Estimates, from a fitted model

compound | ML-estimated band gap [eV]
Rb2KYI6 3.7
Al0.36In0.64P 2.2
Nd2.4Eu1.6O7 3.1
MnSbO3 2.5
Al0.4Ga0.6As0.559N0.441 1.7
BiSCl0.2I0.8 1.6
Cu0.78In0.7Ga0.3Se2 1.2
SrY2Al2O7 6.0
FeSe0.1926S0.7704 0.79
Nd2.3AlGe0.5Bi0.7S7 2.0
Mg2SbN3 2.8
RuAsS0.4Se0.6 1.0
K11CoH3S5 2.0
RuSb1.96Si0.04 0.35
Rb2NaYI6 3.7
EuCdSnS4 2.2